Estimated by a model fitted to DFT

With ML-DFT-HSE06, we obtain for the F_C–Ba_Si center in 3C-SiC (F-43m) (remark: shallow levels aren't counted) a transition level ε(0/-) measured from the VBM of 1.89 eV.

With ML-predicted DFT-HSE06, we obtain for the Si_O–C_Hf center in monoclinic HfO2 (P21/c) (remark: shallow levels aren't counted) a transition level ε(0/2-) measured from the VBM of 3.51 eV.